Surrogate-model predictions

tetragonal ZrO2, Ni interstitial migration, +2 charge state by surrogate r2SCAN → migration barrier 2.28 eV
2H-WS2 (space group P63/mmc), In on W's site next to a vacancy of W by estimated HSE06 → association energy (positive if bound) for neutral defects 0.98 eV
4H-SiC (space group P63mc), C on Si's site next to Pt on Si's site by estimated HSE06 → association energy (positive if bound) for (C_Si–Pt_Si)′′′ from C_Si^× + Pt_Si′′′ 0.26 eV
zinc-blende BAs, Ti interstitial migration, +4 charge state by ML-estimated HSE06 → migration barrier 2.89 eV
Ge, nearest-neighbor H_i–F_Ge pair by ML-HSE06 → association energy (positive if bound) for (F_Ge–H_i)^•• from F_Ge^• + H_i^• 2.05 eV
2H-MoS2 (space group #194), nearest-neighbor Fe_i–Si_Mo pair by ML-HSE06 (remark: shallow levels aren't counted) → acceptor level (-/0) below Ec 0.16 eV
GaN (space group P63mc), P migration by the vacancy mechanism, wurtzite, on Ga's site, paired with a vacancy of Ga, charge -3 by estimated r2SCAN → migration barrier 2.95 eV
anatase (TiO2), nearest-neighbor In_Ti–C_O pair by ML-estimated HSE06 (remark: shallow levels aren't counted) → transition level (+/3+) above Ev 3.21 eV
AlN, nearest-neighbor Cd_Al–Be_Al pair by ML-predicted HSE06 (remark: shallow levels aren't counted) → double acceptor level (2-/-) above Ev 1.78 eV
HfO2 (space group Pca21), W on Hf's site next to Y on Hf's site by ML-predicted HSE06 → association energy (positive if bound) for Fermi energy at mid-gap 0.44 eV
cubic In2O3, nearest-neighbor Cd_In–Ca_In pair by ML-predicted HSE06 (remark: shallow levels aren't counted) → double acceptor level (2-/-) above Ev 1.41 eV
alpha-quartz SiO2 (space group #154), nearest-neighbor Ga_Si–Be_Si pair by ML-predicted HSE06 (remark: shallow levels aren't counted) → double acceptor level (2-/-) above Ev 3.21 eV
ZrSiO4 (space group #141), nearest-neighbor v_O–Ge_Si pair by surrogate HSE06 (remark: shallow levels aren't counted) → transition level (0/2+) above Ev 2.9 eV
InP, nearest-neighbor Ga_P–As_In pair by ML-estimated HSE06 → association energy (positive if bound) for (As_In–Ga_P)^•• from As_In^•• + Ga_P^× 1.07 eV
Cu2O (space group Pn-3m), Al migration by the interstitial mechanism, cuprite, charge +1 by estimated HSE06 → migration barrier 0.81 eV
CdTe, nearest-neighbor W_Cd–Na_Cd pair by ML-estimated HSE06 (remark: shallow levels aren't counted) → donor level (0/+) above Ev 0.93 eV